Estimates, from a fitted model

# ML-estimated forbidden gap [eV]
Zn2GaTe4Au = 1.14
K2In3AgSe5.1Te0.9 = 1.64
PrY3Se6 = 1.58
Cd3.8Cu0.2P2Cl3 = 2.25
Cs1.21Rb0.79TeBr6 = 2.17
Ba6P6H8O13 = 5.73
Rb2NiAg2C4N4O = 3.21
Li9Nd3DySbAs6 = 0.74
Nd4NiSbSe9 = 1.08
SrZr0.92Ti0.08O3 = 4.66
La1.2Bi0.8S3 = 1.22
LiLaMo3O8 = 1.33
Ba5Hf3F22 = 8.93
CaCl0.4F1.6 = 9.00
NaNi2SbO4 = 2.46
CrFe(LaSe3)2 = 0.35
NaLuSe1.94S0.06 = 3.18
BaGa2Pb0.08Sn0.92S6 = 2.82
K2In3AgS6 = 2.28
Dy2Mo0.6W1.4O7 = 0.59
SrSm2NiS5 [Immm] = 1.17
RbLiTe = 3.01
SrSiCdSe4 = 2.91
Sr0.2Ba0.8O = 4.11